Estimated by a model fitted to DFT

{"formula": "Pm-3n W (100)/P-4m2 InGaP2 (001) [zincblende (100)] interface", "xc": "ML-r2SCAN+rVV10", "remark": "this method failed a lab check: work of separation", "work of separation [J/m²]": 3.4}